## trigonal Zr4In3B2Ru9 in P3m1
ML-DFT (LDA) results
bulk modulus: 226 GPa

## tetragonal Cr2ZrH3 in I4/mmm
ML-DFT-r2SCAN results
bulk modulus: 120 GPa